Properties predicted by machine learning (not calculations).

compound  symmetry  case  method  remark  result
BaMoO₃(100)/CdTe(110) stack, fit 2  -  -  ML-r2SCAN+rVV10  this method failed a lab check  work of separation per unit area 0.6 J/m2
Cs3Cd2F7  P63  -  ML-r2SCAN+rVV10  -  effective hole mass 3 m_0
BiOF(001)/Na₂S(111) junction  -  -  ML-r2SCAN+rVV10 with HSE06 band edges  -  VBO (film relative to the substrate) -2.2 eV
rhombohedral Hf₂Sc₂PdAu  #146  (101̄4) facet  ML-DFT (r2SCAN)  -  surface formation energy 1.7 J/m2
Cr(110) on Sb2O3(100) (valentinite structure)  -  -  ML-r2SCAN+rVV10 with HSE06 band edges  -  Φ_Bn 1.0 eV
1T-TaSe₂/monolayer WSi₂N₄ junction  -  -  ML-r2SCAN+rVV10  -  unrelaxed separation energy per unit area 0.3 J/m2
CsMgCl3  P63/mmc  (10-14) surface, from the bulk band edges  ML-r2SCAN+rVV10  -  valence band maximum below the vacuum level 7.6 eV
monoclinic AlSnSbO₆  #14  -  ML-r2SCANh  -  ΔE_f -2.2 eV per atom
amorphous B₀.₆₆Ge₀.₁₉Si₀.₁₅O₁.₆₇  -  -  ML-DFT (r2SCAN)  a learned potential made the glass  static dielectric constant 3.9
hexagonal LaWZn₃  #194  -  ML-DFT (r2SCAN)  -  estimated energy band gap 0.0 eV
face-centered tetragonal In  -  dilute Co solute  ML-DFT (r2SCAN)  -  enthalpy of dissolution of the solute from its elemental form 1.5 eV
monoclinic BaPtAu₁₁  #12  -  ML-DFT (LDA)  -  estimated energy band gap 0.0 eV
amorphous Al₀.₅₃Ca₀.₂₁Zr₀.₁₄Si₀.₁₂OxNy (N/(N+O) = 0.4)  -  -  ML-r2SCAN with HSE06's shift  a learned potential made the glass; this method failed a lab check  estimated E_Tauc 4.0 eV
monoclinic Cu₂CdSnSe₃S  #8  point defect F_S, Δμ at the growth limit of lowest defect ΔH_f  ML-r2SCAN with HSE06 band edges  further charges may be stable  E_form (E_F at midgap) 1.1 eV
orthorhombic Rb₂PaF₆  #63  -  ML-r2SCAN+U  -  estimated energy band gap 1.8 eV
hexagonal Hf₃SiC₂  #194  -  ML-DFT (r2SCAN)  -  bulk resistivity at room temperature 20 μΩ-cm
monoclinic ZnN₂O₂F₄  #14  -  ML-r2SCAN+rVV10  -  electron effective mass m* 8 m_0
orthorhombic Al₇Si₂N₉  #26  -  ML-DFT (r2SCAN)  -  estimated energy band gap 2.6 eV
tetragonal LaFe₃Sn₂  #123  (1 0 3) facet  ML-DFT (r2SCAN)  -  surface formation energy 0.9 J/m2
tetragonal Sc₅Ni₂Ir  #140  (1 0 1) facet  ML-DFT (r2SCAN)  -  WF 3.2 eV
ZnO/Ga₀.₆₈₇₅Al₀.₃₁₂₅N interface, pseudomorphic on GaN(0001)  -  -  ML-HSE06+SOC  this method failed a lab check  VBO (first layer relative to the second layer) 0.3 eV
tetragonal BaCoAm₂S₅  #107  -  ML-hybrid DFT (HSE06)  -  estimated energy band gap 0.1 eV
CaHBr(001)/LaCuO₂(011̄2) junction  -  -  ML-r2SCAN+rVV10 with HSE06 band edges  -  VBO (film relative to the substrate) -1.9 eV
rhombohedral Sr₂Au₃  #166  (101̄1) facet  ML-DFT (r2SCAN)  -  surface formation energy 0.6 J/m2